# Estimates from a network trained on simulations (not simulated directly)

Compound & Symmetry & Functional & Mean electron mass [electron masses] \\
\hline
orthorhombic HNdTi2O6 & #26 & ML-r²SCAN & 3.6 \\
monoclinic MgAgLaTeO6 & #4 & ML-r2SCAN+U+rVV10 & 0.45 \\
monoclinic Sn6Ra9Se2S4O15 & #4 & ML-r2SCAN+rVV10 & 0.34 \\
tetragonal Ba4LiP3O12 & #82 & ML-r²SCAN & 0.76 \\
monoclinic MgCaNa2SiTe5 & #5 & ML-r2SCAN+rVV10, without spin-orbit coupling, over all directions & 0.51 \\
triclinic Al2AgOCl5 & #2 & ML-r²SCAN & 0.50 \\
tetragonal PaLi3O4 & #139 & ML-r²SCAN & 13.2 \\
CaGdCuSe2S & Cmcm & ML-r²SCAN & 0.69 \\
Sr2LaV3O11 & P63 & ML-r²SCAN & 10.1 \\
Sr4Rh2TiS9 & P321 & ML-r²SCAN & 3.0 \\
monoclinic AgIn2Sr3ClO6 & #4 & ML-r²SCAN & 0.42 \\
orthorhombic ordered Na0.5Li0.5VO3 & #69 & ML-r²SCAN & 4.1 \\
trigonal Pb2NpPuLa2O12 & #163 & ML-r²SCAN & 25.3 \\
monoclinic C5H7N3O2S & #14 & ML-HSE06 with spin-orbit coupling where it matters, over all directions & 5.0 \\
orthorhombic Cd2NaCl5 & #58 & ML-r2SCAN+rVV10 & 0.41 \\
monoclinic CoCd3Np2Ba2O10 & #14 & ML-r2SCAN+U & 5.6 \\